Output of a DFT surrogate for real and hypothetical materials.

At the ML-DFT (r2SCAN) level, AlO4Ta (Pbcn) shows a static dielectric constant of 33.5.